# Predictions of a model fitted to DFT for real and hypothetical materials (not simulated directly)

Within ML-r²SCAN+rVV10, amorphous indium-tellurium-selenium (17 at.% In, 27 at.% Te and 56 at.% Se) (remark: a learned potential made the glass) is found to have a Young's modulus of elasticity of 22.5 GPa.
amorphous In67Sn20Ga13 oxide was studied in ML-r²SCAN+rVV10 (remark: a learned potential made the glass), where its Young's modulus of elasticity equals 113 GPa.
a-Ca18.4Si13.9B8.6O59.1 was studied in ML-r²SCAN+rVV10 (remark: a learned potential made the glass), where its Young's modulus of elasticity equals 66 GPa.
amorphous Zr45Ta43Ge12 oxide was studied in ML-r²SCAN+rVV10 (remark: a learned potential made the glass), where its Young's modulus of elasticity equals 106 GPa.
Within ML-r²SCAN+rVV10, amorphous silver-lead-selenium (18 at.% Ag, 6 at.% Pb and 76 at.% Se) (remark: a learned potential made the glass) is found to have a Young's modulus of elasticity of 23.2 GPa.
amorphous Lu66Ba19Na15 oxide was studied in ML-r²SCAN+rVV10 (remark: a learned potential made the glass), where its Young's modulus of elasticity equals 79 GPa.
a-La20.5Hf13.4Al3.4O62.7 was studied in ML-r²SCAN+rVV10 (remark: a learned potential made the glass), where its Young's modulus of elasticity equals 99 GPa.
a-Al18.3La10.3Hf9.5O61.9 was studied in ML-r²SCAN+rVV10 (remark: a learned potential made the glass), where its Young's modulus of elasticity equals 115 GPa.
amorphous Ge11In8Ag71S10 was studied in ML-r²SCAN+rVV10 (remark: a learned potential made the glass), where its Young's modulus of elasticity equals 52.4 GPa.
Within ML-r2SCAN, nickel-silicon-phosphorus metallic glass (89 at.% Ni, 8 at.% Si and 3 at.% P) (remark: a learned potential made the glass; the modulus is about 15% above a fully relaxed glass's) is found to have a Young's modulus of elasticity of 126 GPa.
amorphous Ta62Ge19Te13Ti6 oxide was studied in ML-r²SCAN+rVV10 (remark: a learned potential made the glass), where its Young's modulus of elasticity equals 81 GPa.
nickel-lanthanum-titanium metallic glass (81 at.% Ni, 15 at.% La and 4 at.% Ti) was studied in ML-r2SCAN (remark: a learned potential made the glass; the modulus is about 15% above a fully relaxed glass's), where its Young's modulus of elasticity equals 86 GPa.
amorphous Co71B20Mo9 was studied in ML-r2SCAN (remark: a learned potential made the glass; the modulus is about 15% above a fully relaxed glass's), where its Young's modulus of elasticity equals 185 GPa.
a-Si21.8Li13.6B5.7O58.9 was studied in ML-r²SCAN+rVV10 (remark: a learned potential made the glass), where its Young's modulus of elasticity equals 61 GPa.
cobalt-silicon-boron metallic glass (77 at.% Co, 13 at.% Si and 10 at.% B) was studied in ML-r2SCAN (remark: a learned potential made the glass; the modulus is about 15% above a fully relaxed glass's), where its Young's modulus of elasticity equals 170 GPa.
amorphous La52Ti48 oxynitride with 47% N was studied in ML-r²SCAN+rVV10 (remark: a learned potential made the glass), where its Young's modulus of elasticity equals 98 GPa.
amorphous In8Se92 was studied in ML-r²SCAN+rVV10 (remark: a learned potential made the glass), where its Young's modulus of elasticity equals 14.2 GPa.
Within ML-r²SCAN+rVV10, amorphous silver-tungsten-tellurium (40 at.% Ag, 29 at.% W and 31 at.% Te) (remark: a learned potential made the glass) is found to have a Young's modulus of elasticity of 52.5 GPa.
Within ML-r²SCAN+rVV10, amorphous N51H14B15La20 at 2.708 g/cm³ (remark: a learned potential made the glass) is found to have a Young's modulus of elasticity of 150 GPa.
amorphous Ag57Ge13S12Te18 was studied in ML-r²SCAN+rVV10 (remark: a learned potential made the glass), where its Young's modulus of elasticity equals 41.1 GPa.
amorphous germanium-selenium-sulfur (34 at.% Ge, 44 at.% Se and 22 at.% S) was studied in ML-r²SCAN+rVV10 (remark: a learned potential made the glass), where its Young's modulus of elasticity equals 17.6 GPa.
Within ML-r²SCAN+rVV10, amorphous aluminum-arsenic-tellurium-sulfur (8 at.% Al, 30 at.% As, 35 at.% Te and 27 at.% S) (remark: a learned potential made the glass) is found to have a Young's modulus of elasticity of 21.2 GPa.
amorphous Zn61Sn21Ga18 oxide was studied in ML-r²SCAN+rVV10 (remark: a learned potential made the glass), where its Young's modulus of elasticity equals 106 GPa.
cobalt-nickel-titanium-zirconium metallic glass (59 at.% Co, 21 at.% Ni, 11 at.% Ti and 9 at.% Zr) was studied in ML-r2SCAN (remark: a learned potential made the glass; the modulus is about 15% above a fully relaxed glass's), where its Young's modulus of elasticity equals 138 GPa.
a-Si31.5Al9.1Ca2.6O11.9N44.9 was studied in ML-r²SCAN+rVV10 (remark: a learned potential made the glass), where its Young's modulus of elasticity equals 207 GPa.
a-In15.5Ga12.2Zn12.2Si2.1O58 was studied in ML-r²SCAN+rVV10 (remark: a learned potential made the glass), where its Young's modulus of elasticity equals 101 GPa.
Within ML-r²SCAN+rVV10, amorphous Zn54Ta18C17Ge11 oxide (remark: a learned potential made the glass) is found to have a Young's modulus of elasticity of 82 GPa.
amorphous aluminum-phosphorus-sulfur (19 at.% Al, 6 at.% P and 75 at.% S) was studied in ML-r²SCAN+rVV10 (remark: a learned potential made the glass), where its Young's modulus of elasticity equals 17.3 GPa.
cobalt-chromium-tantalum-boron metallic glass (55 at.% Co, 12 at.% Cr, 10 at.% Ta and 23 at.% B) was studied in ML-r2SCAN (remark: a learned potential made the glass; the modulus is about 15% above a fully relaxed glass's), where its Young's modulus of elasticity equals 193 GPa.
Within ML-r²SCAN+rVV10, a-Al25.2Si10.4B4.4O49.8N10.2 (remark: a learned potential made the glass) is found to have a Young's modulus of elasticity of 136 GPa.
cobalt-hafnium-nickel metallic glass (57 at.% Co, 30 at.% Hf and 13 at.% Ni) was studied in ML-r2SCAN (remark: a learned potential made the glass; the modulus is about 15% above a fully relaxed glass's), where its Young's modulus of elasticity equals 131 GPa.
amorphous indium-gallium-germanium-selenium (29 at.% In, 26 at.% Ga, 25 at.% Ge and 20 at.% Se) was studied in ML-r²SCAN+rVV10 (remark: a learned potential made the glass), where its Young's modulus of elasticity equals 55 GPa.